# Approximate values from a learned model for known or invented materials (not first-principles results)

We ran ML-DFT-r2SCAN on Sr2MnAlN3 [Cmce] and found that its density is 4.59 g/cm³. When YSc2ZrTiN5 [R3m] is calculated with ML-DFT-r2SCAN, the density is 5.54 g/cm³. We ran ML-r2SCAN+rVV10 on CsPa2Cl7 [Cmmm] and found that its density is 4.31 g/cm³. When KNaV2N4 [Fdd2] is calculated with ML-DFT-r2SCAN, the density is 2.97 g/cm³.